These calculated values have been blurred a little, so none is exact

compound	case	functional	remark	binding energy (positive if bound) for (La_Hf–La_Hf)⁰ from La_Hf⁰ + La_Hf⁰ [eV]
baddeleyite-type hafnium oxide	La-on-Hf substitution paired with a La-on-Hf substitution (La_Hf–La_Hf)	approximate HSE06	the host may rearrange around La_Hf–La_Hf(0)	0.6